Estimated by a model fitted to DFT

compound	space group	case	theory	remark	result
rutile GeO₂	#136	pair made of Se incorporated on the O sublattice and Si incorporated on the Ge sublattice (Se_O–Si_Ge)	ML-estimated HSE06	shallow levels aren't counted	transition level (4+/2+) above E_v 0.3 eV
SiO2	P3221	As migration by the vacancy mechanism, α-quartz, on O's site, paired with a vacancy of O, charge +1	surrogate r²SCAN	-	migration barrier 3.93 eV
HfO₂	#14	Ruᵢ diffusion, monoclinic, q = +4	ML-predicted r²SCAN	-	migration barrier 3.19 eV
4H-SiC	#186	pair made of Ag incorporated on the Si sublattice and Sb incorporated on the Si sublattice (Ag_Si–Sb_Si)	estimated HSE06	-	binding energy E_b for Ag_Si²⁻ + Sb_Si⁺ → (Ag_Si-Sb_Si)⁻ (positive if bound) 0.79 eV
monoclinic ZrO2	P21/c	Te on O's site next to interstitial Ni	surrogate HSE06	-	binding energy E_b for Te_O⁰ + Niᵢ²⁻ → (Te_O-Niᵢ)²⁻ (positive if bound) 0.92 eV
beta-Ga₂O₃	-	pair made of Ti incorporated on the Ga sublattice and Y incorporated on the Ga sublattice (Ti_Ga–Y_Ga)	ML-HSE06	-	binding energy E_b for Ti_Ga⁰ + Y_Ga⁰ → (Ti_Ga-Y_Ga)⁰ (positive if bound) 0.04 eV
diamond cubic Si	-	pair made of a single vacancy and interstitial Cr (V_Si–Crᵢ)	surrogate HSE06	-	binding energy E_b for V_Si⁻ + Crᵢ⁺ → (V_Si-Crᵢ)⁰ (positive if bound) 2.44 eV
theta-Al₂O₃	-	pair made of Sr incorporated on the Al sublattice and Ti incorporated on the Al sublattice (Sr_Al–Ti_Al)	surrogate HSE06	-	binding energy E_b for neutral pair from neutral constituents (positive if bound) 3.34 eV